Machine-learning estimates, not calculations

Within ML-predicted HSE06, F substituting for C next to a P_C substitution in diamond (remark: shallow levels aren't counted) is found to have a thermodynamic charge transition level (+1/0) from the valence band of 1.78 eV. A F_O substitution next to W on the Si site in orthorhombic Si2N2O was studied in ML-predicted HSE06 (remark: shallow levels aren't counted), where its transition level above valence band (+3/+2) equals 1.27 eV.